Task: estimate the ML-r2SCAN+rVV10 with HSE06 band edges result for a cadmium selenide (100) (F-43m)/lanthanum bromide (10-11) (P6_3/m) junction.
Answer: valence offset (film less substrate) 1.67 eV

Q: What does ML-r2SCAN+rVV10 with HSE06 band edges give for P4/mbm KAlF4(102) on I4/mmm Sr2TiO4(001)?
A: The valence offset (film less substrate) is -4.86 eV.

Task: estimate the ML-r2SCAN+rVV10 with HSE06 band edges result for a neodymium oxyselenide (0001) (P-3m1)/neodymium oxide (0001) (P-3m1) junction (remark: 4f levels left out).
Answer: valence offset (film less substrate) 1.74 eV

Q: What does ML-r2SCAN+rVV10 with HSE06 band edges give for a dicalcium stannide (100) (Pnma)/tetraindium tritelluride (010) (Pnnm) junction?
A: The valence offset (film less substrate) is 0.41 eV.